Surrogate-model predictions

Crystal  Symmetry  System  Method  Remark  Result
TaLiO₃  R3c  migration of the Ga interstitial, rhombohedral, q = +3  ML-r2SCAN  -  migration barrier 1.82 eV
2H-MoS₂  -  Ag replacing Mo paired with Li replacing Mo  estimated HSE06  -  E_bind (Fermi energy at the conduction band edge, energy released on pairing) -0.63 eV
HfO2  Pca21  P on Hf's site next to Si on Hf's site  ML-predicted HSE06  shallow levels aren't counted  (2+/+) level relative to the valence band maximum 0.8 eV
In₂O₃  Ia3̄  migration of the Sn interstitial, bixbyite, q = +2  estimated r2SCAN  -  migration barrier 1.29 eV
GaN  -  Y replacing Ga paired with a Ga vacancy  estimated HSE06  -  E_bind (Fermi energy at the conduction band edge, energy released on pairing) 0.57 eV
baddeleyite (ZrO₂)  -  Cl replacing O paired with Fe at an interstitial site  ML-predicted HSE06  -  E_bind ((Cl_{O}–Feᵢ)⁰ from Cl_{O}⁰ + Feᵢ⁰, energy released on pairing) 0.45 eV
Si  Fd-3m  W migration by the interstitial mechanism, diamond-cubic, charge +2  estimated r2SCAN  -  migration barrier 1.62 eV
AlN  P63mc  Mn migration by the interstitial mechanism, wurtzite, charge +2  ML-predicted HSE06  -  migration barrier 2.08 eV
α-Al₂O₃  R3̄c  C replacing O paired with Fe replacing Al  ML-HSE06  -  E_bind (Fermi energy at the valence band edge, energy released on pairing) -1.04 eV
ZnTe  -  Al replacing Zn paired with Cl replacing Te  surrogate HSE06  -  E_bind (neutral defects, energy released on pairing) 1.71 eV
ZnSe  -  diffusion of the Ni_{Zn}-V_{Zn} complex, q = -2  surrogate HSE06  -  migration barrier 1.33 eV
GeO₂  P4₂/mnm  migration of the Bi interstitial, rutile, q = +3  surrogate r2SCAN  -  migration barrier 1.76 eV
InP  -  Cd replacing In paired with Fe at an interstitial site  ML-estimated HSE06  -  E_bind ((Cd_{In}–Feᵢ)⁰ from Cd_{In}⁻ + Feᵢ⁺, energy released on pairing) 0.52 eV
SiC  F4̄3m  diffusion of the La_{Si}-V_{Si} complex, 3C, q = 0  ML-predicted r2SCAN  -  migration barrier 5.21 eV
alpha-quartz SiO₂  -  C replacing O paired with a native O interstitial  estimated HSE06  -  E_bind ((C_{O}–Oᵢ)⁻ from C_{O}⁰ + Oᵢ⁻, energy released on pairing) 3.53 eV
zinc-blende SiGe  F-43m  La on Si's site next to O on Ge's site, an ordered alloy  surrogate HSE06  -  E_bind ((La_{Si}–O_{Ge})⁻ from La_{Si}⁻ + O_{Ge}⁰, energy released on pairing) 2.09 eV